orthorhombic ZrPb2O4 [Pbam] by ML-r²SCANh -> static dielectric constant ε0 26
orthorhombic Mg2SrSi2O7 [Pnma] by ML-r²SCAN, quasi-harmonic to first order -> αV/3 at room temperature (r2SCAN) 10 ppm/°C
MgNiAu6 [P4/mmm] by ML-r2SCAN meta-GGA -> predicted electronic band gap 0.0 eV
a-ZnO-Al2O3-In2O3 (molar ratio 67.5:23.8:8.6) by ML-r²SCAN+rVV10 (remark: a learned potential made the glass) -> density 4.8 g/cc
tetragonal Mo16Ta18RaAs4 [P4/mmm] by ML-r²SCAN+rVV10 -> modulus of rigidity 71 GPa
orthorhombic Ni2HfSc [Amm2] by ML-r2SCAN meta-GGA -> formation energy -0.5 eV/atom
monoclinic KPO3 [P2_1/c] by ML-HSE06 hybrid DFT -> electronic contribution to the dielectric constant 2.2
InSbS4 [P-1], (1-10) surface, from the bulk band edges by ML-r²SCAN+rVV10 -> ionization potential (IP) 6.4 eV
Cs2Ge3Bi2 [Pnnm] by ML-r²SCAN+rVV10 -> formation energy -0.2 eV/atom
monoclinic UMgSr2O6 [P2_1/c], (10-1)-oriented surface, from the bulk band edges by ML-r²SCAN+U -> ionization potential (IP) 6.4 eV
β-Al0.5In0.25Ga1.25O3–β-AlInxGa1−xO3 (x = 0.5) heterointerface, pseudomorphic on β-Al0.25In0.25Ga1.5O3(010) by an ML model of a dielectric-dependent hybrid with spin–orbit coupling (remark: this method failed a lab check) -> barrier height for electrons going from β-Al0.5In0.25Ga1.25O3 to β-AlIn0.5Ga0.5O3 -0.2 eV
nickel monophosphide/zinc oxide (0001) contact by ML-r²SCAN with HSE06 band edges (remark: this method failed a lab check) -> n-type Schottky barrier -0.1 eV
BeAl2O4 [R-3] by ML-r2SCAN meta-GGA (remark: without LO-TO splitting) -> highest phonon wavenumber at q = 0 (without LO–TO splitting) 973 cm-1
GaAs1−xSbx (x = 0.875)–Al0.1875Ga0.8125As0.125Sb0.875 heterointerface, pseudomorphic on In0.75Al0.25As(001) by ML-HSE06 with spin–orbit coupling (remark: this method failed a lab check) -> barrier height for electrons going from GaAs0.125Sb0.875 to Al0.1875Ga0.8125As0.125Sb0.875 0.2 eV
palladium(001) bonded to Mo-terminated A15-structured trimolybdenum silicide (110) by ML-r²SCAN+rVV10 (remark: this method failed a lab check) -> work of separation 4.9 J/m²
YRhO3 [Pnma], Y and Rh on each other's sites, charge: 0 by ML-r²SCAN+U -> formation energy of a pair of neighbouring anti-site defects 2.6 eV